ML estimates for known or invented materials:

## triclinic MoO6SiV2 in P1
ML-r2SCAN+U shifted to the HSE06 gap results
birefringence at 589 nm: 0.52

## cubic H4N8Si3Sr4(110) slab in P-43m
ML-DFT (r2SCAN) results
filled surface states above valence top: 0.196 eV

## monoclinic CuFe8Zn2 in C2/m
ML-DFT (r2SCAN) results
width of hyperbolic range: 0.000 eV

## monoclinic Br3CCs4N in P21
ML-hybrid DFT (HSE06) results
birefringence: 0.014

## Sr2Mn5Se3O14 in P1
ML-r2SCAN+U results
magnetisation: 0.006 T

## orthorhombic As3HfLaO10Sr in Pmma, temp. 300 K
ML-r2SCAN+rVV10 results
lattice thermal conductivity: 1.91 W/(m K)

## rhombohedral Ca2I6Mg in R-3m
ML-r2SCAN + spin-orbit coupling results
valence spin splitting: 0.00 meV

## hexagonal BaNiO4Si in P63
ML-HSE06+D3 results
largest atomic moment: 1.73 μB

## monoclinic Cr2Cu3O18Se6 in P21/c
ML-hybrid DFT (HSE06) results
estimated least direct gap: 3.23 eV

## MgSc5Ru4 in Pmma
ML-DFT (r2SCAN) results
interband ε2 (0.75 eV): 35.8

## rhombohedral AcBr6K3 in R3
ML-r2SCAN+rVV10 results
estimated least direct gap with spin-orbit coupling: 5.03 eV

## tetragonal As4P3Rh28V9 in P4mm
ML-DFT (r2SCAN) results
sunlight absorbed by an opaque piece: 34.5 %

## Rb3GeS3 in C2/m
ML-r2SCAN+rVV10 results
gap slope with pressure: 79 meV/GPa

## orthorhombic As2OsSe in Pnnm
ML-r2SCAN + spin-orbit coupling results
valence spin splitting: 0.00 meV

## hexagonal Si3VY in P63/mmc
ML-DFT (r2SCAN) results
Young's modulus: 198 GPa

## monoclinic Cu3PtSr2Ti4 in P2
ML-DFT (r2SCAN) results
reflectance (450 nm): 46.1 %